To the reader: each result here is what a machine-learned model estimates the named functional would give, not a calculation or measurement. Some random noise has been added.

For the V₃Ge/Si (001) heterointerface hosting a single Mn interstitial (remark: an idealized interface), the bulk-to-interface segregation energy expected from ML-r²SCAN is about -2.53 eV.
The entry for substitutional Se in the interfacial region of NbGe₂/Si (001) (remark: an idealized interface) records the ML-r²SCAN interface segregation energy as about -2.0 eV.
The value we adopt for the ML-r²SCAN segregation energy (final minus initial energy as the dopant leaves the semiconductor interior for the best interface site) of the Na interstitial sitting between the Ni₂Si (Co2Si type) film and the Ge (111) surface (remark: an idealized interface) is about -1.49 eV.
Question: For Fe at an interstitial site at the interface of Si (001) with an overlayer of TiAl₂ (remark: an idealized interface), what is the segregation energy (dopant energy at the best interface site minus that inside the semiconductor) in ML-r²SCAN? Answer: -2.2 eV.
